ML estimates for real and hypothetical materials

With ML-r²SCAN+rVV10, we obtain for amorphous Hf63P37 oxide (remark: a learned potential made the glass) a mass density of 6.3 g/cm³. With ML-HSE06, we obtain for the (110) surface of Ge2LuO4 [C2/c] (from the bulk band edges) an ionization energy of 6.0 eV. Calculations on a neutral O vacancy (Vac_O) in RbVO₂(SO₄) [No. 19] (O-rich) with ML-r2SCAN yield an E_form of 1.3 eV. With ML-r2SCAN, we obtain for La₃Fe₈Ni [No. 160] a ħω_p of 2.3 eV. With ML-r²SCAN+rVV10 with HSE06 band edges, we obtain for a N dopant on a S site (N_S) in Ag₂In₂TeS₃ [No. 5] (remark: further charges may be stable) an acceptor ionization energy (−/0) of 0.4 eV. Calculations on Sc₄TiZn₃(110) [No. 123] with ML-r2SCAN yield a WF of 3.8 eV. Calculations on Zr₅Sb(010) [No. 65] with ML-r2SCAN yield a γ_surf of 1.3 J/m^2. With ML-r2SCAN, we obtain for Ce₃AuSn₅ [No. 52] a ħω_p of 1.8 eV. With ML-HSE06, we obtain for amorphous Se₀.₄₄As₀.₃₁Ge₀.₁₄Te₀.₁₁ (remark: a learned potential made the glass) an estimated band gap excluding tail states of 2.0 eV. With ML-r2SCAN, we obtain for RbP₄F₁₃ [No. 62] an optical permittivity ε_opt of 2.1. Calculations on a S-on-Mg antisite (S_Mg) in MgZnS₂ [No. 31] (in the growth limit that most favours this defect) with ML-r²SCAN with HSE06 band edges (remark: further charges may be stable) yield a formation energy with the Fermi level at midgap of 2.0 eV. Calculations on O on F's site in SrSb2F12 [P-1] with ML-HSE06 (remark: further charges may be stable) yield an acceptor ionization energy (−/0) of 4.2 eV.